Approximate values: calculated results with some random noise added.

The value we adopt for the approximate r2SCAN+rVV10 with HSE06 band edges valence-band edge of CaHI above that of GaSb of a tetragonal CaHI(001)/cubic GaSb(100) junction is -2.3 eV.
Approximate r2SCAN | Cu in W at 450 K | minimum segregation energy | -1.5 eV
Here the binding energy (neutral pair from neutral constituents, positive = bound) for the Si_Hf-O_i complex in polar orthorhombic hafnium(IV) oxide (Pca21) is given by approximate HSE06 as 0.9 eV.
We consider nickel interstitial migration in corundum aluminum(III) oxide (q=+2, unpaired electrons: 2) (remark: By the program's test, r2SCAN's top is a crossing of two electronic states, and not a smooth saddle), for which the approximate r2SCAN ΔEm for 3D migration is about 3.51 eV.
Within approximate r2SCAN, the binding energy of the solute-vacancy pair (positive when bound) for vacancy-mediated manganese diffusion on the nickel sublattice in fcc nickel comes to about 0.04 eV.
Checked the approximate HSE06 energy barrier for migration within the (0 0 1) plane for silicon interstitial migration in corundum aluminum(III) oxide (q=0) and got about 2.08 eV.
The entry for tetragonal CdZnTe2(100) [zincblende (110)] grown on cubic BP(110) records the approximate r2SCAN+rVV10 work of separation (WoS) as 1.4 J/m².
Based on approximate HSE06, the peak energy of the highest guest-atom jump for vacancy-mediated beryllium diffusion on the lanthanum sublattice in hexagonal lanthanum sesquioxide (q=-4) (remark: The guest and the vacancy have formal charges of one sign, so they may repel, and be kept together only by the definition) is estimated at about 0.7 eV.
Checked the approximate r2SCAN+rVV10 work of separation (WoS) for P42/mnm GeO2(100) on Fddd Ag2SO4(111) and got about 0.25 J/m².
The approximate r2SCAN number for the ΔEm for 3D migration of vacancy-mediated bismuth diffusion on the silicon sublattice in 3C-carborundum (q=-1, unpaired electrons: 2) (remark: The final single points moved r2SCAN's barrier by +0.19 eV, so it depends on the k-points, or on which electronic state a run finds; At the lowest form or the saddle a carrier is only weakly bound, and spreads over much of the supercell; In HSE06 the form with 0 unpaired electrons is 0.09 eV lower, and its own barrier is 4.93 eV) is about 4.8 eV.
Evaluating the peak energy of the highest guest-atom jump for Zn migration by the vacancy mechanism in BAs (F-43m, zinc-blende, on B's site, paired with a vacancy of B, charge -4) (remark: The guest and the vacancy have formal charges of one sign, so they may repel, and be kept together only by the definition; In r2SCAN a form with the empty site further from the guest, or the host further rearranged, lies up to 0.2 eV below the lowest compact form; The r2SCAN search in 216 sites also met a path whose top is at only about 3.1 eV) with approximate HSE06 gives 1.6 eV.
Applied to Se_Ge on the film side of the a-Ti0.50(Si,Ge)0.50/Si0.5Ge0.5 contact (sample 4, site 3, neighbors: 4 Ti + 2 Ge + 1 Si), approximate r2SCAN (VASP, relaxed) gives the dopant segregation energy referenced to the bulk as -2.4 eV.
Approximate HSE06 ΔEm for 3D migration for hafnium interstitial migration in zinc-blende boron monoarsenide (q=0): 2.5 eV.
